Estimated by a model fitted to DFT

compound & system & theory & result \\
\hline
monoclinic HfO2 & Te_O substitution next to a H_i interstitial & ML-predicted HSE06 & binding energy (attraction positive) for Te_O(0) + H_i(+1) → Te_O–H_i(+1) 0.49 eV \\
beta-SiC & B-on-Si substitution immediately neighbouring one Be atom in place of a host Si atom & ML-estimated HSE06 & binding energy with pair and constituents neutral 0.63 eV \\